# Neural-network predictions for known or invented materials

Calculations on AlSiCN (space group Pmn2₁, #31) with ML-r²SCAN yield a direction-averaged phonon thermal conductivity of the isotopically pure crystal at 300 K from the Boltzmann transport equation with r2SCAN of 275 W/m·K. Calculations on the TaAgLi₂Te₄ (101) surface (space group P4̄2m, #111) (from the bulk band edges) with ML-HSE06 yield an E_vac − E_VBM of 5.2 eV. Calculations on Nd_Zn in Zn₂SiO₄ (space group I4̄2d, #122) with ML-r2SCAN with HSE06 band edges (remark: further charges may be stable; 4f levels left out) yield a transition level ε(+1/0) measured from the VBM of 4.7 eV. Calculations on a pair of Ir_Sn and Sn_Ir antisite defects in IrSnO₄ (space group I4₁md, #109) (charge: 0) with ML-r²SCAN yield an energy required to interchange two atoms on nearby lattice sites of -0.1 eV. With ML-r2SCAN+rVV10 with HSE06 band edges, we obtain for a NiSi(001) [Pnma]/LuTaO₄(010) [P2/c] Schottky contact (remark: this method failed a lab check) an n-type Schottky barrier of 0.7 eV. Calculations on GaSb₄Te₇ (space group P3̄m1, #164) with ML-r²SCAN yield a heat of formation of -0.1 eV/atom. With ML-r2SCAN+rVV10, we obtain for bilayer Ca3Cu2O4Br2 (remark: this method failed a lab check) an interlayer separation energy of 0.30 J/m². Calculations on In0.3125Al0.125Ga0.5625P0.4375Sb0.5625/In0.5625Ga0.4375As on InAs0.4375P0.5625(110) with ML-HSE06 + SOC (remark: this method failed a lab check) yield a conduction band lineup (In₀.₅₆₂₅Ga₀.₄₃₇₅As measured from In₀.₃₁₂₅Al₀.₁₂₅Ga₀.₅₆₂₅P₀.₄₃₇₅Sb₀.₅₆₂₅) of -0.7 eV. With ML-r2SCAN+rVV10, we obtain for amorphous Al–Sr–Si–O (21.7 at.% Al, 16.6 at.% Sr, 4.2 at.% Si and 57.5 at.% O) (remark: a learned potential made the glass) a ΔE_form of -3.3 eV/atom. With ML-HSE06 with spin-orbit coupling where it matters, averaged at 300 K, over all directions, we obtain for C₁₀H₁₅Cl (space group P1̄, #2) (carriers: holes) an average effective mass of holes with the HSE06 hybrid functional of 7 mₑ. With ML-r²SCAN, we obtain for Zn₈Ni₂Mn₃ (space group I4̄3m, #217) a bulk modulus of 109 GPa. Calculations on a substitutional Ho impurity at the Sn site in SnPt2S6 (space group C2/m, monoclinic) (growth conditions giving the lowest defect formation energy) with ML-r2SCAN+rVV10 with HSE06 band edges (remark: further charges may be stable) yield an E_form (EF at midgap) of 1.2 eV. With ML-PBE0, we obtain for Hf₂Zn₂NdF₁₅ (space group C222, #21) (remark: 4f levels left out) a predicted electronic band gap of 9.1 eV. With ML-r²SCAN, we obtain for TcLi₂K₂O₄ (space group C2/m, #12) a heat of formation of -1.8 eV/atom. With ML-r2SCAN with HSE06 band edges, we obtain for Fe on Nb's site in Sr2GaNbO6 (space group I4/m) (in the growth that favours it most) (remark: further charges may be stable) an E_form (EF at midgap) of -0.4 eV. With ML-r2SCAN+U, we obtain for the Cr₂Ba₂FrF₁₁ (103) surface (space group I4/mmm, #139) a γ_surf of 0.5 J/m². Calculations on a PdSn₄ contact on β-Ga₂O₃(2̄01) with ML-r2SCAN with HSE06 band edges (remark: this method failed a lab check) yield an n-type Schottky barrier of 0.6 eV. With ML-r²SCAN, we obtain for amorphous Zn72Zr28 oxide (remark: a learned potential made the glass) a static dielectric constant ε0 of 17. With ML-r²SCAN, we obtain for Rh at infinite dilution in fcc Cu a solution enthalpy referenced to the pure solute element of 0.0 eV. With ML-r2SCAN+U, we obtain for MnGa₂O₁₀Se₃ (space group Pmna, #53) a predicted electronic band gap of 3.0 eV. Calculations on the TaNaTeO₆ (0001) surface (space group P312, #149) with ML-r²SCAN yield an E_vac − E_VBM of 6.7 eV. With ML-r2SCAN+rVV10, we obtain for amorphous Ta–Si–Al–B–O (13.8 at.% Ta, 8.2 at.% Si, 5.6 at.% Al, 5.3 at.% B and 67.2 at.% O) (remark: a learned potential made the glass) a ΔE_form of -2.9 eV/atom. Calculations on the MoTa₂B₂ (311) surface (space group Cmmm, #65) with ML-r²SCAN yield a γ_surf of 3.5 J/m². Calculations on an AlGaSb (37.5% Al)/InAsP (81.25% P) heterostructure grown on InAs₀.₈Sb₀.₂(001) with ML-HSE06 + SOC (remark: this method failed a lab check) yield a valence band lineup (Al₀.₃₇₅Ga₀.₆₂₅Sb measured from InAs₀.₁₈₇₅P₀.₈₁₂₅) of 0.5 eV. Calculations on Tl(0001) in contact with scheelite-structured LiYF₄(101) with ML-r2SCAN+rVV10 with HSE06 band edges yield an n-type Schottky barrier of 3.5 eV. With ML-HSE06 + SOC, we obtain for a GaAsSb (81.25% Sb)/ZnSeTe (12.5% Te) heterostructure grown on InAs(110) (remark: this method failed a lab check) a valence band lineup (GaAs₀.₁₈₇₅Sb₀.₈₁₂₅ measured from ZnSe₀.₈₇₅Te₀.₁₂₅) of 1.1 eV. With ML-r²SCAN, we obtain for CsNbHf₂ (space group Cmcm, #63) a bulk modulus of 28 GPa. With ML-HSE06 with spin-orbit coupling where it matters, averaged at 300 K, over all directions, we obtain for Cu₈Zn₃SrTe₈ (space group Pnma, #62) an average effective mass of holes with the HSE06 hybrid functional of 0.4 mₑ. Calculations on amorphous AsSbSe (atomic ratio As:Sb:Se = 17:12:71) with ML-r2SCAN+D3 (remark: a learned potential made the glass) yield an energy of formation per atom of 0.0 eV/atom. With ML-r2SCAN+rVV10, we obtain for an AuSn(101̄0) [P6₃/mmc]/PdSe₂(001) [Pbca] junction (remark: this method failed a lab check) a work of interfacial separation of 0.6 J/m². Calculations on La7Y8InO24 (space group Pmm2) with ML-r²SCAN yield a high-frequency dielectric constant ε∞ (r2SCAN) of 4.1. With ML-r2SCAN+rVV10, we obtain for a ZnSb₂O₆(100) [P4₂/mnm]/PtCoO₂(011̄2) [R3̄m] junction (remark: this method failed a lab check) a work of interfacial separation of 1.6 J/m².